Surrogate-model predictions

surrogate HSE06 run on alpha-quartz SiO2 (P3221), 1NN complex of the Al-on-Si substitution with the Li-on-Si substitution finished: charge-conserving binding energy for Al_Si(-1) + Li_Si(-1) → Al_Si–Li_Si(-2) = 0.04 eV
surrogate HSE06 run on zinc-blende GaAs (F-43m), Ti on Ga's site next to interstitial Cr finished: energy lowering upon pairing, Ti_Ga(0) + Cr_i(0) → Ti_Ga–Cr_i(0) = 0.43 eV
surrogate HSE06 run on wurtzite GaN, P_Ga substitutional defect in the first coordination shell of an empty N lattice site finished: binding energy of the -1 complex = 2.03 eV
ML-HSE06 run on bixbyite In2O3, nearest-neighbor pair of an extra, interstitial H atom and P replacing an In atom finished: charge-neutral pair binding energy = 1.13 eV
ML-estimated HSE06 run on rutile SnO2, Be at a Sn site paired with In replacing a Sn atom (remark: shallow levels aren't counted) finished: transition level below conduction band (+1/0) = 2.16 eV
ML-predicted HSE06 run on monoclinic HfO2 (P21/c), Li in place of one Hf atom next to P substituting for Hf finished: charge-conserving binding energy for Li_Hf(-1) + P_Hf(+1) → Li_Hf–P_Hf(0) = 1.2 eV
estimated HSE06 run on 4H-SiC, extra, interstitial F atom beside Mg at a Si site (remark: shallow levels aren't counted) finished: ε(0/-1) referenced to the valence band edge = 1 eV
ML-estimated HSE06 run on hafnon, HfSiO4, one Nb atom in place of a host Si atom and Ni substituting for Si on neighbouring sites finished: complex binding energy for total charge -2 = 0.34 eV
estimated HSE06 run on silicon, Cu interstitial paired with one Au atom in place of a host Si atom at nearest-neighbour distance finished: binding energy (positive if they attract) (between neutral defects) = 1.22 eV
estimated HSE06 run on germanium, Co_Ge-Sn_Ge pair finished: binding energy with pair and constituents neutral = 0.07 eV
surrogate HSE06 run on SiGe, ordered as zinc blende (the real alloy is random), zinc atom occupying a germanium site next to an iron atom at an interstitial site finished: reaction energy gain for Zn_Ge(-2) + Fe_i(+1) + h⁺ → Zn_Ge–Fe_i(0) = 1.11 eV
estimated HSE06 run on InGaZnO4 (P2/m), Li_Zn-P_In complex, an ordered alloy finished: energy released by the reaction Li_Zn(-1) + P_In(+2) → Li_Zn–P_In(+1) = 0.83 eV
estimated r2SCAN run on BeO (P63mc), Y_Be with a neighbouring V_Be, q = -1, wurtzite finished: kinetic barrier to long-range diffusion = 2.51 eV
ML-HSE06 run on A-La2O3, nearest-neighbour configuration of the Li-on-La substitution and substitutional Ga on the La site (remark: shallow levels aren't counted) finished: E_C − ε(0/-2) = 3.91 eV
ML-estimated HSE06 run on CuAu-I ordered InGaAs2 (P-4m2), Y_Ga substitution next to an As atom at an interstitial site, an ordered alloy finished: complex binding energy with E_F at the conduction band's bottom = 0.26 eV
ML-predicted r2SCAN run on wurtzite ZnO, Fe_int(+3) finished: migration barrier = 0.82 eV
ML-r2SCAN run on ZrN (Fm-3m), Sc migration by the vacancy mechanism, rock-salt, on N's site, paired with a vacancy of N finished: kinetic barrier to long-range diffusion = 3.71 eV
estimated HSE06 run on baddeleyite (ZrO2), substitutional Ba on the Zr site and one C atom in place of a host O atom side by side (remark: shallow levels aren't counted) finished: transition level above valence band (+4/+2) = 2.75 eV
ML-predicted HSE06 run on β-Ga2O3 (C2/m), Re substituting for Ga with the Ga monovacancy as its nearest neighbour finished: fixed-charge binding energy for Re_Ga(+2) + v_Ga(-1) → Re_Ga–v_Ga(+1) = 2.63 eV
ML-predicted r2SCAN run on bulk hexagonal BN, I on N moving with a neighbouring V_N in charge state +3 finished: kinetic barrier to long-range diffusion = 5.23 eV
estimated HSE06 run on Sc2O3, Cl_O–V_O pair in charge state +3, bixbyite finished: migration enthalpy = 1.81 eV
surrogate HSE06 run on rutile GeO2, nearest-neighbour configuration of C on the O sublattice and an extra K atom between lattice sites finished: neutral-state association energy = 2.13 eV
estimated HSE06 run on wurtzite AlN, In on Al's site next to interstitial N (remark: shallow levels aren't counted) finished: ε(-1/-3) measured down from the conduction band edge = 0.73 eV
ML-HSE06 run on cubic Y2O3 (Ia-3), nearest-neighbor pair of W on the Y site and P substituting for Y (remark: shallow levels aren't counted) finished: -2/-3 level relative to the VBM = 5.21 eV
estimated HSE06 run on BAs (F-43m), Mo migration by the interstitial mechanism, zinc-blende, charge +1 finished: migration enthalpy = 2.63 eV
estimated HSE06 run on anatase TiO2, nearest-neighbour pair of Li on the Ti sublattice and an interstitial K atom finished: defect-pair binding energy for Li_Ti(0) + K_i(+1) → Li_Ti–K_i(+1) = 0.56 eV
ML-estimated HSE06 run on zinc-blende InP, complex of the F_i defect and Ta substituting for In at nearest-neighbour separation (remark: shallow levels aren't counted) finished: transition level for +1/0 relative to the VBM = 1.25 eV
ML-r2SCAN run on GaSb (F-43m), Ti(Ga) diffusing via V(Ga), q = +1, zinc-blende finished: rate-limiting migration barrier = 1.81 eV
surrogate HSE06 run on zircon, ZrSiO4, Sr on the Si sublattice in the first coordination shell of La occupying one Zr site finished: binding energy of the -1 complex = 0.48 eV
surrogate r2SCAN run on YOF (R-3m), La interstitial carrying total charge +3, rhombohedral finished: long-range migration barrier = 2.39 eV
surrogate HSE06 run on sapphire (Al2O3), As replacing an O atom paired with Zr replacing an Al atom finished: binding energy (positive if they attract) (As_O(-1) + Zr_Al(+1) → As_O–Zr_Al(0)) = 1.17 eV
ML-predicted HSE06 run on HfZrO4 (Pc), Si on Hf's site next to interstitial O, an ordered alloy finished: binding energy of the neutral pair = 0.92 eV